ML-r2SCAN meta-GGA predicts that ErGaAl (P63mc) has a bulk modulus B0 of 83 GPa.